Task: estimate the ML-r²SCAN shifted to the HSE06 gap result for RbLaTiO4 in P21/c.
Answer: refractive index n in the crystallographic c direction at λ = 589 nm 1.9